formula & space group & system & theory & remark & E$_f$(q = 0, E$_F$ = E$_{VBM}$) [eV] \\
\hline
CaTe$_2$O$_5$ & P2$_1$/c & aluminum-for-oxygen substitution, under the most favorable growth conditions for the defect & ML-r2SCAN with HSE06 band edges & further charges may be stable & 4.96 \\